Calculated results with some random noise added

[approximate HSE06] baddeleyite-type HfO2, complex of nitrogen at an oxygen site and a H_i interstitial (remark: the host may rearrange around N_O–H_i(+5); N_O–H_i(+5) may not be converged): location of ε(+5/+2) above the valence band edge = 0.57 eV